In place of calculations or measurements, all entries below give a machine-learned model's estimate of what the named method would yield. Some random noise has been added.

System: the Mg(0001)-on-V-ended V3Si(001) (A15 structure) interface carrying S at an areal density of 3.7 nm^-2 (remark: this method has passed no lab check, and failed one on pairs that react); functional: estimated r2SCAN+rVV10; relaxed separation energy per unit area: 1.4 J/m².
Checked the estimated HSE06 neutral binding energy (referenced to the two isolated neutral defects, positive if pairing is favoured) for a defect pair in Cu2O with substitutional F on the O site next to S at a site normally held by O and got about 0.8 eV.
Going by estimated HSE06, the neutral-pair binding energy (positive when the pair is more stable than its separate neutral parts) for the C_i defect as a nearest neighbour of Ru at a site normally held by Si in SiGe, ordered as zinc blende (the real alloy is random) should be 1.6 eV.
In the estimated HSE06 description of a vacancy decorated with three Zn and one Sn on adjacent substitutional sites in silicon (remark: all defects neutral), the overall binding energy is 6.3 eV.
